Machine-learning estimates, not calculations

Within estimated r2SCAN+rVV10, the CdS(110) [F-43m]/LiAlGe(110) [F-43m] interface is found to have a work of separation of 1.6 J/m².
Within estimated r2SCAN+rVV10, Pnma Cs2S(001) on I-42d AgGaSe2(110) is found to have a work of separation of 0.4 J/m².
the YPt₂(111) [Fd-3m]/NbRu(110) [P4/mmm] interface was studied in estimated r2SCAN+rVV10, where its work of separation equals 4.2 J/m².
the Bi(01-12) [R-3m]/NdCd(111) [Pm-3m] interface was studied in estimated r2SCAN+rVV10, where its work of separation equals 1.7 J/m².
Within estimated r2SCAN+rVV10, a film of Rh(001) on YTaO₄(−111) (M′-fergusonite structure) (remark: this method failed a lab check: a work of adhesion's change between two substrates) is found to have a work of separation of 1.4 J/m².
Within estimated r2SCAN+rVV10, a film of Mg(0001) on PtCoO₂(01−12) (delafossite structure) (remark: this method has passed no lab check, and failed one on pairs that react) is found to have a work of separation of 2.6 J/m².
the CdGeAs₂(110) [I-42d]/K₂Te(110) [Fm-3m] interface was studied in estimated r2SCAN+rVV10, where its work of separation equals 0.5 J/m².
Within estimated r2SCAN+rVV10, the Li₂Se(111) [Fm-3m]/GeTe(111) [Fm-3m] interface is found to have a work of separation of 0.5 J/m².
Within estimated r2SCAN+rVV10, the TmAu(100) [Pm-3m]/TiAl₃(101) [I4/mmm] interface is found to have a work of separation of 3.1 J/m².
Within estimated r2SCAN+rVV10, the HfIr₃(110) [Pm-3m]/Ag(100) [Fm-3m] interface is found to have a work of separation of 3.3 J/m².
the PdS(001) [P4₂/m]/SnTe(100) [Fm-3m] interface was studied in estimated r2SCAN+rVV10, where its work of separation equals 1 J/m².
Within estimated r2SCAN+rVV10, the LaH₂(111) [Fm-3m]/Zr₅Te₆(10-10) [P-3m1] interface is found to have a work of separation of 1.5 J/m².